Approximate values from a learned model for materials that may not exist (not calculations):

- LiIn3P2S2 (space group P-4m2), V_S^{×} center, S-rich chemical potentials: ML-HSE06+D3 formation energy 2.93 eV